ML-r2SCAN gives the (111) surface of PrW2Co2C in P4/mmm a surface energy per unit area of 2.1 J/m^2.